orthorhombic La3N2P in Cmcm | ML-DFT-r2SCAN | electrical resistivity times electron MFP 690 ×10⁻¹⁶ Ω m²
SrZrAs in I-4m2 | ML-r2SCAN+rVV10 | electrical resistivity times electron MFP 33.5 ×10⁻¹⁶ Ω m²
tetragonal Cu5Sc9Mg4La5 in I4_1/a | ML-DFT-r2SCAN | electrical resistivity times electron MFP 33.6 ×10⁻¹⁶ Ω m²
orthorhombic Sc4SbSe2 in Cmcm | ML-DFT-r2SCAN | electrical resistivity times electron MFP 31.7 ×10⁻¹⁶ Ω m²
orthorhombic Zn2La5N2 in Ima2 | ML-r2SCAN+rVV10 | electrical resistivity times electron MFP 39.2 ×10⁻¹⁶ Ω m²
tetragonal Mo4Ni10Ti6Ba5 in I4/mmm | ML-DFT-r2SCAN | electrical resistivity times electron MFP 24.3 ×10⁻¹⁶ Ω m²
tetragonal Cu2Zr2Y in I4/mmm | ML-DFT-r2SCAN | electrical resistivity times electron MFP 15.1 ×10⁻¹⁶ Ω m²
tetragonal Ga2NiCo2 in I4/mmm | ML-DFT-r2SCAN | electrical resistivity times electron MFP 10.3 ×10⁻¹⁶ Ω m²
tetragonal Au2Y in I4/mmm | ML-DFT-r2SCAN | electrical resistivity times electron MFP 15.4 ×10⁻¹⁶ Ω m²
CaMnAlAg5Pd3 in Pm | ML-DFT-r2SCAN | electrical resistivity times electron MFP 17.2 ×10⁻¹⁶ Ω m²
orthorhombic In3Au2PtHfY2 in Amm2 | ML-DFT-r2SCAN | electrical resistivity times electron MFP 27.2 ×10⁻¹⁶ Ω m²
SrAs2IrPdRh3 in P222 | ML-DFT-r2SCAN | electrical resistivity times electron MFP 21.6 ×10⁻¹⁶ Ω m²
tetragonal RhFe4La in P4_12_12 | ML-DFT-r2SCAN | electrical resistivity times electron MFP 22.1 ×10⁻¹⁶ Ω m²
tetragonal Bi5SnSr8 in I-4 | ML-r2SCAN+rVV10 | electrical resistivity times electron MFP 79 ×10⁻¹⁶ Ω m²
La9Mg3Zn8CuAu in I4/mmm | ML-DFT-r2SCAN | electrical resistivity times electron MFP 23.5 ×10⁻¹⁶ Ω m²
tetragonal Mn4Ti3P in P4/mmm | ML-DFT-r2SCAN | electrical resistivity times electron MFP 16.2 ×10⁻¹⁶ Ω m²
orthorhombic IrRhCoNb in Pmmm | ML-DFT-r2SCAN | electrical resistivity times electron MFP 13.8 ×10⁻¹⁶ Ω m²
tetragonal NFe2Ir in I4/mmm | ML-DFT-r2SCAN | electrical resistivity times electron MFP 14.3 ×10⁻¹⁶ Ω m²
monoclinic Au3Sc2P4 in P2_1/c | ML-r2SCAN+rVV10 | electrical resistivity times electron MFP 39.8 ×10⁻¹⁶ Ω m²
tetragonal InRh4Hf3 in P4/mmm | ML-DFT-r2SCAN | electrical resistivity times electron MFP 11.3 ×10⁻¹⁶ Ω m²
tetragonal NiDyZr2Ca in P4/mmm | ML-DFT-r2SCAN | electrical resistivity times electron MFP 20.5 ×10⁻¹⁶ Ω m²
monoclinic Rh15CoNbHfLa in Cm | ML-DFT-r2SCAN | electrical resistivity times electron MFP 13.4 ×10⁻¹⁶ Ω m²
tetragonal RhMnZr2 in P4/mmm | ML-DFT-r2SCAN | electrical resistivity times electron MFP 12.7 ×10⁻¹⁶ Ω m²
orthorhombic InIr2Sr3 in Cmmm | ML-DFT-r2SCAN | electrical resistivity times electron MFP 20.8 ×10⁻¹⁶ Ω m²